BaP₁₀ [Cmc2₁, no. 36], O atom occupying a P lattice site (OP) by ML-DD-RSH-CAM (remark: further charges may be stable) → (+/0) charge transition level above the VBM 1.0 eV
amorphous Sn61Ga33Zn6 oxide by ML-r2SCAN+rVV10 (remark: a learned potential made the glass) → formation energy per atom -1.8 eV atom⁻¹